Formula; Symmetry; System; Functional; Remark; Result
tetragonal Ni12 Re1 Ta1 Zn2; P4/mmm, #123; -; ML-r2SCAN; -; shear modulus 102 GPa
orthorhombic Ag2 Cd1 Ge1 Se2 Te2; Fmm2, #42; -; ML-HSE06 with spin–orbit coupling; -; hole mass 0.38 m_e
HoGaO3; P63cm; -; ML-r2SCAN; -; electronic permittivity 3.87
monoclinic Ba1 K1 Nb1 Se4; P21/m, #11; -; ML-r²SCAN+rVV10; -; hole mass 1.05 m_e
hexagonal Al; P63/mmc, #194; dilute Ag impurity; ML-r2SCAN; -; heat of solution from its element 0.28 eV
cubic ordered In0.25Ga0.75As; P-43m, #215; Si-on-Ga substitution, in the growth that favours it most; ML-r²SCAN+rVV10 with HSE06 band edges; further charges may be stable; formation energy with Fermi level in mid gap 0.19 eV
Tl2SiSe3; P-1; neutral Tl vacancy, Tl-rich; ML-r²SCAN+rVV10; -; defect formation energy 1.71 eV
MnTe; P63/mmc; -; ML-HSE06; -; electronic permittivity 10.4
amorphous Zn42In38Sn20 oxide; -; -; ML-r2SCAN; a learned potential made the glass; static dielectric constant 15.1
amorphous Si87Al13 oxynitride with 38% N; -; -; ML-r2SCAN; a learned potential made the glass; formation energy -2.12 eV/atom
non-crystalline 48.1Al2O3·41.5SiO2·10.4TiO2; -; -; ML-r2SCAN; a learned potential made the glass; formation energy -3.06 eV/atom
Mn in Ta at 550 K; -; -; ML-r2SCAN; -; free energy of segregation to grain boundaries -0.71 eV